Calculated results with some random noise added

compound & space group & system & theory & remark & result \\
\hline
α-quartz SiO2 & P3221 & first-neighbour pair formed by a vacancy left by a missing O atom and S occupying one O site & approximate HSE06 & - & binding energy of the neutral pair 0.59 eV \\
cubic BN & - & single B vacancy and an extra H atom between lattice sites side by side & approximate HSE06 & v_B(-3) may not be converged & association energy for v_B(-3) + H_i(+1) → v_B–H_i(-2) 7.51 eV \\